Estimates, from a fitted model

Columns: ML-estimated band gap [electron volts]; ML-estimated hardness [HV]; ML-estimated melting point [kelvins]
Ba2Cu2O2Se2Zn is 2.17 354 1474
Mg0.05Fe0.95AsSe is 0.29 763 1305
BaGd0.9Tb0.1TlSe3 is 2.07 159 1505
BaSrGeSe4 is 2.46 198 1370
SrNa2Ti2Ge4O14 is 3.53 714 1373
Nb0.95Bi0.05O2 is 0.59 1092 1943
SrZnSiSe4 is 3.21 265 1284
S0.15Se0.85 is 1.98 64 472
Ba2CaCr2CuI0.42F13.58 is 3.07 383 1175
RbBi2O6 is 1.80 332 1185
V0.95In0.05OCl is 2.01 473 1377
Rb2TaCoSe4 is 1.29 164 1134
YCl2.2F0.8 is 6.57 172 1002
In0.99Ga0.01Se is 1.31 146 1110
Ba0.88Eu0.12ZrO3 is 3.71 955 2564
SrTi0.9Ge0.1O3 is 3.24 936 2060
SrCa6V4O17 is 3.44 553 1700
Al2SnPbSe6 is 1.69 192 1061
InKO2 (C2/c, No. 15) is 3.64 356 1782
Cd2SnS4 is 2.17 206 1187
Sr2.98CdPb0.02PtO6 is 2.55 632 1878
SiS0.1Ni2O3.9 is 4.16 1059 1916
Cd3.8Hg0.2GeS6Co0.005 is 2.45 227 1260
HoS0.75O0.25F is 3.03 564 1858